Machine-learning estimates, not calculations

estimated r²SCAN+rVV10 predicts that TiSe(10-10) (P6₃/mmc) on a TiB₂(10-12) (P6/mmm) substrate has a separation work of 2.32 J m-2. estimated r²SCAN+rVV10 predicts that Pd(111) on top of B-ended ZrB₂(0001) (remark: this method has passed no lab check, and failed one on pairs that react) has an ideal work of separation (W_sep) of 4.66 J m-2. estimated r²SCAN+rVV10 gives NaBr(100) (Fm-3m) on a Ca₂Si(100) (Pnma) substrate a separation work of 0.39 J m-2. estimated r²SCAN+rVV10 predicts that P4/mmm MnGa(001) on R-3m Sr2NI(0001) (remark: this method failed a lab check: work of separation) has a separation work of 0.47 J m-2. estimated r²SCAN+rVV10 gives Y₂C₃(100) (I-43d) on a PbClF(001) (P4/nmm) substrate (remark: this method failed a lab check: work of separation) a separation work of 1.27 J m-2. estimated r²SCAN+rVV10 predicts that P63/mmc Sm(0001) on R-3m KPrO2(10-14) (remark: this method failed a lab check: work of separation) has a separation work of 0.7 J m-2. estimated r²SCAN+rVV10 predicts that Nd₂O₃(0001) (P-3m1) on a KCuO₂(010) (Cmcm) substrate has a separation work of 0.58 J m-2. estimated r²SCAN+rVV10 gives Ga₂O₃(10-11) (R-3c) on a RbYS₂(0001) (R-3m) substrate a separation work of 0.47 J m-2. estimated r²SCAN+rVV10 predicts that Pmc21 AlInN2(100) [wurtzite (11-20)] on I41/amd TiO2(101) has a separation work of 1.35 J m-2. estimated r²SCAN+rVV10 gives Na₂Se(111) (Fm-3m) on a CuI(10-10) (P6₃mc) substrate a separation work of 0.37 J m-2. estimated r²SCAN+rVV10 predicts that Ni₂Si(001) (Pnma) on a Hf₂Ge(211) (I4/mcm) substrate has a separation work of 3.82 J m-2. estimated r²SCAN+rVV10 predicts that SiC(110) (F-43m) on a Bi₂Te₃(0001) (R-3m) substrate has a separation work of 0.53 J m-2. estimated r²SCAN+rVV10 predicts that Cu3Au(111) on WO2(111) (tugarinovite structure) (remark: this method has passed no lab check, and failed one on pairs that react) has an ideal work of separation (W_sep) of 1.83 J m-2. estimated r²SCAN+rVV10 predicts that TiH₂(112) (I4/mmm) on a MgSc₂S₄(110) (Fd-3m) substrate (remark: this method failed a lab check: work of separation) has a separation work of 1.12 J m-2. estimated r²SCAN+rVV10 predicts that PdCoO₂(01-12) (R-3m) on a VB(010) (Cmcm) substrate has a separation work of 4.13 J m-2. estimated r²SCAN+rVV10 gives Ag(110) (Fm-3m) on a ThIr₅(10-10) (P6/mmm) substrate a separation work of 2.57 J m-2. estimated r²SCAN+rVV10 predicts that P63/mmc CrSb(0001) on Pm-3m FeNi3(111) has a separation work of 3.39 J m-2. estimated r²SCAN+rVV10 gives Ir(110) (Fm-3m) on a Hf₃Te₂(001) (I4/mmm) substrate a separation work of 1.65 J m-2. estimated r²SCAN+rVV10 gives NbGe₂(10-10) (P6₂22) on a Ti₂N(110) (P4₂/mnm) substrate a separation work of 3.99 J m-2. estimated r²SCAN+rVV10 gives AgCl(110) (Fm-3m) on a SnO₂(110) (P4₂/mnm) substrate a separation work of 0.97 J m-2. estimated r²SCAN+rVV10 gives TiAl(110) (P4/mmm) on an OsSi(110) (P2₁3) substrate (remark: this method failed a lab check: work of separation) a separation work of 3.73 J m-2. estimated r²SCAN+rVV10 gives Fm-3m Ca(111) on Pnma SrGd2O4(100) (remark: this method failed a lab check: work of separation) a separation work of 1.34 J m-2. estimated r²SCAN+rVV10 gives PrPt₂(111) (Fd-3m) on an Ir(100) (Fm-3m) substrate a separation work of 4.62 J m-2. estimated r²SCAN+rVV10 gives WC(11-20) (P-6m2) on a V₂AlC(0001) (P6₃/mmc) substrate a separation work of 6.19 J m-2. estimated r²SCAN+rVV10 predicts that Ca(001) on top of MoN(10−10) (remark: this method has passed no lab check, and failed one on pairs that react) has an ideal work of separation (W_sep) of 2.24 J m-2. estimated r²SCAN+rVV10 predicts that Fm-3m ZrC(100) on P-3m1 ZrSe2(0001) (remark: this method failed a lab check: work of separation) has a separation work of 0.72 J m-2. estimated r²SCAN+rVV10 gives TaB(010) (Cmcm) on a SiTe₂(0001) (P-3m1) substrate a separation work of 3.53 J m-2. estimated r²SCAN+rVV10 gives Pm-3n Mo3Ge(100) on Pnma Co2Si(100) a separation work of 5.36 J m-2. estimated r²SCAN+rVV10 predicts that Pt(111) (Fm-3m) on a TaN(100) (Fm-3m) substrate has a separation work of 4.25 J m-2. estimated r²SCAN+rVV10 predicts that P63/mmc MoTe2(0001) on R-3m GaGeTe(0001) has a separation work of 0.25 J m-2. estimated r²SCAN+rVV10 gives TbZn(111) (Pm-3m) on a W(110) (Im-3m) substrate a separation work of 3.65 J m-2. estimated r²SCAN+rVV10 gives Mo(110) (Im-3m) on a GdGaO₃(100) (Pnma) substrate (remark: this method failed a lab check: work of separation) a separation work of 2.19 J m-2.